At the ML model of a learned potential level, a-Y20.2Si9.2Sc8.8O61.8 shows a density of 4.30 g/cm³. According to an ML model of a learned potential, a-Si27.3Ta8.1O43.9N20.7 has a density of 3.86 g/cm³. According to an ML model of a learned potential, a-Si31.7Mg2.4O65.9 has a density of 2.21 g/cm³. At the ML model of a learned potential level, a-Ti24.9Si8.6Al3.7O43.3N19.5 shows a density of 3.91 g/cm³. At the ML model of a learned potential level, amorphous Al41Si37Y22 oxynitride with 15% N shows a density of 3.34 g/cm³. At the ML model of a learned potential level, amorphous Sr49Y32Si19 oxide shows a density of 4.33 g/cm³. At the ML model of a learned potential level, amorphous Si53Th28Al15Ta4 oxide shows a density of 3.69 g/cm³. At the ML model of a learned potential level, amorphous As64Y24Al12 oxide shows a density of 3.96 g/cm³. According to an ML model of a learned potential, amorphous Ge31As5Se64 has a density of 4.05 g/cm³. At the ML model of a learned potential level, amorphous germanium-silicon-arsenic-tellurium-selenium (11 at.% Ge, 6 at.% Si, 28 at.% As, 13 at.% Te and 42 at.% Se) shows a density of 4.25 g/cm³. At the ML model of a learned potential level, amorphous antimony-tellurium-selenium (35 at.% Sb, 45 at.% Te and 20 at.% Se) shows a density of 5.79 g/cm³. At the ML model of a learned potential level, amorphous Ta51Si25Y24 oxide shows a density of 5.65 g/cm³.